Properties predicted by machine learning (not calculations).

When the (110) surface plane of vacancy-ordered double perovskite Cs2PdI6 is calculated with ML-r²SCAN+rVV10, the workfunction is 5.75 eV.
When the (0001) surface plane of Sr2Cu2Al (space group R-3m, no. 166) is calculated with ML-r²SCAN, the workfunction is 2.90 eV.
We ran ML-r²SCAN on the (103) surface of Nb4IrB4 (space group Immm) and found that its workfunction is 4.36 eV.
We ran ML-r²SCAN+rVV10 on the (11-20) surface plane of CuTi3Se6 (space group R-3, no. 148) and found that its workfunction is 5.30 eV.